Estimates, from a fitted model

For each compound: ML-estimated melting temperature [kelvins]; ML-estimated coefficient of thermal conductivity [W m⁻¹ K⁻¹]; ML-estimated incompressibility [GPa]; ML-estimated Debye temperature Θ_D [K]; ML-estimated formation enthalpy [eV per atom]
H3 Tl1: 368 3.28 19 159 0.32
Au1 Eu1: 1361 14.9 48 149 -0.8
Sr0.5Nb0.3Ta0.7O3: 2038 1.79 130 418 -3.2
Be1 Br4 Rb2: 750 0.68 13 137 -1.8
Ga1 Zn2: 528 65 74 309 -0.05
TlIn: 463 51 34 86.4 -0.03
Lu2 Pt1: 1974 9.1 100 183 -1.0
Pb0.99Si0.01: 557 28.2 42 101 -0.02
rhombohedral Cl9 K3 Sc2 (R-3c): 920 1.33 20 239 -2.4
Rb3Pb5: 735 0.65 16 108 -0.26
LaWCl9: 546 0.81 15 157 -1.5
AgInP2Te6: 804 1.02 28 154 -0.13
Mo2 Si1: 2438 19.6 250 540 -0.37
Eu3ScTe5: 1596 1.00 40 180 -1.7
Ba1 Cu1 Ir1 Te3: 1270 3.24 47 171 -0.72
Ho1 Pr1: 1345 10.0 36 161 -0.07
Na2Sn(AsSe3)2: 700 0.71 23 173 -0.54
Ir3 Pb2 Se2: 1247 4.87 110 191 -0.19
Au2 Pd1: 1431 202 170 206 -0.09
Na1 Sn3: 583 32.3 36 183 -0.20
Cl11 Mn1 Yb3: 859 1.06 23 187 -2.2
P21/c RbN: 653 1.59 17 168 -0.13
Cu1 Mo1 O6 Te1: 1047 1.78 54 310 -1.4
Hf1 Li8 O6: 1602 4.38 90 652 -2.5
O22 Tm15: 2702 10.1 150 388 -3.9
Ba1 Fe1 O4 Si1: 1663 2.05 90 397 -2.8
cubic Cd2 Ge1 (Fm-3m): 719 17.6 59 230 0.01
Cd2 Mg1 P2: 1227 2.32 64 285 -0.43
Ce0.6Gd0.4O1.925: 2676 7.2 190 431 -3.8
orthorhombic Fe4 Sr3 (Immm): 1029 4.51 36 210 0.13
Gd1 O3 Tm1: 2514 2.39 150 400 -3.9
TeBr4: 451 0.54 10 113 -0.39